Estimates for ideal, clean interfaces

## tetragonal Rb2HgO2(001)/rhombohedral Ba2BiSbO6(10-14) stack
surrogate r2SCAN+rVV10 results
work of separation W_sep: 0.29 J/m2